# Neural-network predictions (not first-principles results)

With ML-r2SCAN+rVV10, we obtain for Ga₆CdLa₂Te₁₃ (space group P1) a mean lattice thermal conductivity with one isotope of each element at 300 K by the Boltzmann equation in r2SCAN of 0.86 W/(m K).
Calculations on Si₀.₇₉Zr₀.₁₄Ti₀.₀₇O₂ glass with ML-r2SCAN (remark: a learned potential made the glass) yield a static dielectric constant of 5.31.
With ML-r2SCAN, we obtain for Cr₂C₃Ge (space group P6₃/mmc) a bulk modulus of 243 GPa.
Calculations on Te₀.₅₁La₀.₄₉O₁.₇₅₅ glass with ML-r2SCAN (remark: a learned potential made the glass) yield a static dielectric constant of 18.1.